Estimates, from a fitted model

Assume the ML-estimated thermal conductivity of YSbO4 is 11.7 W m⁻¹ K⁻¹.